Surrogate-model predictions

Compound & Space group & System & Functional & Remark & Result \\
\hline
gallium phosphide & - & Hf interstitial migration, q=+1 & surrogate r²SCAN & - & migration barrier 1.75 eV \\
α-quartz silica & P3221 & Cu–O defect pair (Cu_i–O_i) & estimated HSE06 & shallow levels aren't counted & transition level above valence band (-1/-3) 7.68 eV \\
wurtzite GaN & P63mc & O on N's site next to interstitial Be & surrogate HSE06 & - & binding energy (positive if they attract) (between neutral defects) 0.04 eV \\
sinoite (disilicon dinitride oxide) & - & C–Cu defect pair (C_N–Cu_i) & ML-predicted HSE06 & - & binding energy (positive if they attract) (between neutral defects) 4.02 eV \\
2H-tungsten diselenide & - & P–Ti defect pair (PSe–TiW) & estimated HSE06 & - & binding energy (positive if they attract) (Fermi level at the conduction band's bottom) -1.18 eV \\
β-Ga2O3 & C2/m & Li on Ga's site next to Na on Ga's site & ML-predicted HSE06 & - & binding energy (positive if they attract) (Li_Ga(-2) + Na_Ga(-2) → Li_Ga–Na_Ga(-4)) -1.52 eV \\
rutile TiO2 & P42/mnm & Cl on O's site next to interstitial N & estimated HSE06 & shallow levels aren't counted & transition level below conduction band (+4/+3) 2.52 eV \\
wurtzite ZnO & P63mc & Ge on Zn's site next to Zr on Zn's site & estimated HSE06 & - & binding energy (positive if they attract) (Ge_Zn(+2) + Zr_Zn(+2) → Ge_Zn–Zr_Zn(+4)) -1.63 eV \\